Calculated results with some random noise added

crystal	space group	case	theory	remark	result
CuAu-I ordered InGaAs2	-	vacancy–silicon complex (VIn–SiIn), chemically ordered alloy	approximate hybrid DFT (HSE06)	-	double acceptor level (1-/2-) below E_c 0.17 eV
HfO2	Pca2_1	strontium–nitrogen complex (SrHf–NO)	approximate hybrid DFT (HSE06)	the host may rearrange around N_O–Sr_Hf(+5); N_O–Sr_Hf(+5) may not be converged; the host may rearrange around N_O–Sr_Hf(+3)	transition level (5+/3+) below E_c 4.96 eV
w-AlN	-	zinc–germanium complex (ZnAl–GeAl)	approximate hybrid DFT (HSE06)	-	transition level (0/2-) below E_c 0.02 eV
m-ZrO2	-	yttrium–lanthanum complex (YZr–LaZr)	approximate hybrid DFT (HSE06)	the host may rearrange around La_Zr–Y_Zr(+2); the host may rearrange around La_Zr–Y_Zr(+1)	double donor level (2+/1+) below E_c 5.3 eV